Surrogate-model predictions

Within ML-r2SCAN+rVV10, FeNi3(111) grown on LaNi2(111) is found to have a work of separation of 3.21 J/m².